Wherever a method is named below, the value is a machine-learned estimate of what it would give, not a calculation or measurement. Some random noise has been added.

We consider an extra vanadium atom between lattice sites at the RhGa/silicon (111) interface (remark: an idealized interface), for which the estimated r2SCAN meta-GGA best-site segregation energy is -2.3 eV.
Estimated r2SCAN meta-GGA | hydrogen at an interstitial site at the junction of Er5Si3 (Mn5Si3 type) and germanium (111) (remark: an idealized interface) | dopant segregation energy | -1.8 eV
Going by estimated r2SCAN meta-GGA, the segregation energy (best interface site versus semiconductor bulk, negative values favour pile-up) for the tin-on-Ge substitution at the buried interface of zinc-covered germanium (001) (remark: an idealized interface) should be -0.6 eV.
Density functional theory with estimated r2SCAN meta-GGA puts the segregation energy per dopant atom for an interface between tungsten digermanide and silicon (111) containing the platinum interstitial (remark: an idealized interface) at -2.0 eV.
This section concerns the S_i defect at the plane of contact between Ti2Cu3 (relaxed from COD 1525232) and silicon (110) (remark: an idealized interface), whose interface segregation energy in estimated r2SCAN meta-GGA is about -3.06 eV.
Our estimated r2SCAN meta-GGA estimate of the interface segregation energy for an interstitial zirconium atom at the junction of hafnium dihydride and silicon (111) (remark: an idealized interface) is about -2.7 eV.
As for an interstitial chromium atom at the Mo3Ge/germanium (110) interface (remark: an idealized interface), the solute segregation energy (energy with the dopant at its preferred interface site less that with it in the semiconductor) with estimated r2SCAN meta-GGA comes out at -2.75 eV.
Estimated r2SCAN meta-GGA predicts the bulk-to-interface segregation energy for the YZn3 (relaxed from COD 2106397)/silicon (110) heterointerface hosting one chromium atom in an interstitial position (remark: an idealized interface) to be -1.4 eV.
Note on a single magnesium atom replacing Si at the interface between magnesium and silicon (001) (remark: an idealized interface): bulk-to-interface transfer energy (dopant energy at the best interface site minus that in the semiconductor) with estimated r2SCAN meta-GGA is -2.6 eV.
In estimated r2SCAN meta-GGA, the segregation energy (final minus initial energy as the dopant leaves the semiconductor interior for the best interface site) associated with a substitutional tellurium atom placed at the calcium-on-silicon (110) interface (remark: an idealized interface) is about -4.2 eV.
Note on one zirconium atom in an interstitial position at the plane of contact between trivanadium silicide and silicon (110) (remark: an idealized interface): segregation energy with estimated r2SCAN meta-GGA is -2.5 eV.
Estimated r2SCAN meta-GGA | a substitutional germanium atom placed at the tantalum-on-silicon (110) interface (remark: an idealized interface) | best-site segregation energy (interface minus semiconductor interior) | about 0.05 eV
For interstitial palladium at the boundary between silicon (001) and a film of a-ErLaO3 (remark: an idealized interface; a learned potential made the glass), the solute segregation energy (energy with the dopant at its preferred interface site less that with it in the semiconductor) at the estimated r2SCAN meta-GGA level of theory is -0.2 eV.
The segregation energy per dopant atom that estimated r2SCAN meta-GGA assigns to the aluminum interstitial at an interface site in the tungsten (bcc)/silicon (001) stack (remark: an idealized interface) is -2.22 eV.
For the solute segregation energy (energy with the dopant at its preferred interface site less that with it in the semiconductor) of interstitial carbon at the boundary between silicon (110) and a film of erbium monosilicide (CrB type) (remark: an idealized interface), estimated r2SCAN meta-GGA yields -2.18 eV.
Evaluating the segregation energy (negative when the best interface site is more stable than a site inside the semiconductor) for beryllium substituting for Ge in the interfacial region of copper dialuminide (relaxed from COD 9012196)/germanium (110) (remark: an idealized interface) with estimated r2SCAN meta-GGA gives -0.7 eV.
